Approximate values from a learned model for possibly hypothetical materials (not simulated directly):

ML-DFT (r2SCAN) run on Ho1 Pt2 Sr1 (Pmn2_1) finished: reflectance (λ = 633 nm) = 48.6 %
ML-DFT (r2SCAN) run on Ba2 Ga3 Pt4 Sb1 (P-4m2) finished: reflectance (λ = 633 nm) = 64.4 %
ML-DFT (r2SCAN) run on ordered Ba0.25Sr0.5Ca0.25 (F-43m) finished: reflectance (λ = 633 nm) = 68.9 %
ML-DFT (r2SCAN) run on Co4 Ni7 Si4 Sr1 (I4/mmm) finished: reflectance (λ = 633 nm) = 59.7 %
ML-DFT (r2SCAN) run on MnNi3Zn4 (Immm) finished: reflectance (λ = 633 nm) = 60.2 %
ML-DFT (r2SCAN) run on B2 C2 La3 N3 (Fmmm) finished: reflectance (λ = 633 nm) = 28.2 %
ML-DFT (r2SCAN) run on Al1 Au1 Ca3 Mn1 (P4/mmm) finished: reflectance (λ = 633 nm) = 63.4 %
ML-DFT (r2SCAN) run on LaLu5In4 (P4/mmm) finished: reflectance (λ = 633 nm) = 59.4 %
ML-DFT (r2SCAN) run on Au1 Ca1 Rh3 (P2_1/m) finished: reflectance (λ = 633 nm) = 65.6 %
ML-r²SCAN+rVV10 run on Ca2 Ir1 Ni1 (P-3m1) finished: reflectance (λ = 633 nm) = 45.2 %
ML-DFT (r2SCAN) run on Ir5 Zn1 (P4/mmm) finished: reflectance (λ = 633 nm) = 72.8 %
ML-DFT (r2SCAN) run on ZrZn2Sn (P4/mmm) finished: reflectance (λ = 633 nm) = 50.7 %